According to ML-r2SCAN on a learned potential's paths, lutetium interstitial migration in AuIrLuDy in F$\bar{4}$3m, cubic (path: the easiest) has an E$_{m}$ of 0.78 eV.
At the ML-HSE06 on a learned potential's paths level, cesium vacancy (V$_\text{Cs}$) diffusion in cesium monouranate in I4/mmm, tetragonal (ion charge: 1, path: the easiest) shows an E$_{m}$ of 0.93 eV.
According to ML-r2SCAN on a learned potential's paths, zinc vacancy (V$_\text{Zn}$) diffusion in zinc titanium nitride in R$\bar{3}$m, rhombohedral (ion charge: 2, path: the easiest) has an E$_{m}$ of 0.90 eV.
At the ML-r2SCAN on a learned potential's paths level, N migration by the vacancy mechanism in Ti7TaN8 in Fm-3m (path: the easiest) shows an E$_{m}$ of 3.33 eV.
According to ML-r2SCAN on a learned potential's paths, O migration by the vacancy mechanism in CaIn2O4 in I41/a (charge: -2, path: the easiest) has an E$_{m}$ of 0.68 eV.
At the ML-HSE06 on a learned potential's paths level, oxygen vacancy (V$_\text{O}$) diffusion in Ru$_{3}$Ag$_{2}$Ti$_{2}$K$_{3}$O$_{15}$ in P$\bar{1}$, triclinic (ion charge: -2, path: the easiest) shows an E$_{m}$ of 0.87 eV.
At the ML-r2SCAN on a learned potential's paths level, iron vacancy (V$_\text{Fe}$) diffusion in Fe$_{3}$Ge in P6$_{3}$/mmc, hexagonal (path: the easiest) shows an E$_{m}$ of 0.79 eV.
At the ML-r2SCAN on a learned potential's paths level, vanadium vacancy (v$_\text{V}$) diffusion in trivanadium silicide in Pm$\bar{3}$n, cubic (path: the easiest) shows an E$_{m}$ of 0.53 eV.
At the ML-r2SCAN on a learned potential's paths level, Mg migration by the interstitial mechanism in Mg3Ga2O6 in I4/mmm (charge: 2, path: the easiest) shows an E$_{m}$ of 0.68 eV.
At the ML-HSE06 on a learned potential's paths level, strontium interstitial migration in GaIn$_{2}$Ti$_{2}$Sr$_{5}$As$_{9}$ in P2$_{1}$, monoclinic (ion charge: 2, path: the easiest) shows an E$_{m}$ of 0.63 eV.
According to ML-r2SCAN+U on a learned potential's paths, oxygen vacancy (V$_\text{O}$) diffusion in CuCo$_{3}$Cs$_{3}$O$_{8}$ in Fdd2, orthorhombic (ion charge: 2, path: the easiest) has an E$_{m}$ of 0.97 eV.
According to ML-r2SCAN+rVV10 on a learned potential's paths, vanadium interstitial migration in VTi$_{15}$S$_{32}$ in C2/m, monoclinic (ion charge: 1, path: the easiest) has an E$_{m}$ of 1.23 eV.
According to ML-r2SCAN+rVV10 on a learned potential's paths, magnesium vacancy (V$_\text{Mg}$) diffusion in Mg$_{8}$Te$_{7}$O in F$\bar{4}$3m, cubic (ion charge: 2, path: the easiest) has an E$_{m}$ of 0.73 eV.
At the ML-r2SCAN on a learned potential's paths level, N migration by the interstitial mechanism in ScZr3N3 in Cm (path: the easiest) shows an E$_{m}$ of 2.07 eV.
According to ML-r2SCAN on a learned potential's paths, Mg migration by the interstitial mechanism in Mg25Co4Cu6 in P-62m (path: the easiest) has an E$_{m}$ of 0.24 eV.
At the ML-r2SCAN on a learned potential's paths level, oxygen vacancy (V$_\text{O}$) diffusion in ZrZn$_{2}$O$_{4}$ in Pbam, orthorhombic (ion charge: -2, path: the easiest) shows an E$_{m}$ of 0.74 eV.
At the ML-r2SCAN on a learned potential's paths level, Nb migration by the vacancy mechanism in YZrNbO6 in Pban (charge: 2, path: the easiest) shows an E$_{m}$ of 2.68 eV.
At the ML-HSE06 on a learned potential's paths level, oxygen vacancy (V$_\text{O}$) diffusion in magnesium metagermanate in Pm$\bar{3}$m, cubic (ion charge: -2, path: the easiest) shows an E$_{m}$ of 0.71 eV.
At the ML-r2SCAN on a learned potential's paths level, Ge migration by the interstitial mechanism in BaYGe2 in P21/m (path: the easiest) shows an E$_{m}$ of 0.58 eV.
At the ML-HSE06 on a learned potential's paths level, silicon interstitial migration in MgCaLiSiN$_{3}$ in C2/m, monoclinic (ion charge: 2, path: the easiest) shows an E$_{m}$ of 0.90 eV.
At the ML-r2SCAN on a learned potential's paths level, indium vacancy (V$_\text{In}$) diffusion in InPtZr$_{2}$ in P4/mmm, tetragonal (path: the easiest) shows an E$_{m}$ of 0.79 eV.
According to ML-r2SCAN on a learned potential's paths, Mg migration by the interstitial mechanism in Mg2TiO4 in P4322 (charge: 2, path: the easiest) has an E$_{m}$ of 0.24 eV.
At the ML-r2SCAN on a learned potential's paths level, scandium vacancy (V$_\text{Sc}$) diffusion in Ru$_{4}$Sc$_{3}$Si in P4/mmm, tetragonal (path: the easiest) shows an E$_{m}$ of 1.05 eV.
At the ML-r2SCAN on a learned potential's paths level, Ge migration by the vacancy mechanism in GdCoGe in Pnma (path: the easiest) shows an E$_{m}$ of 1.84 eV.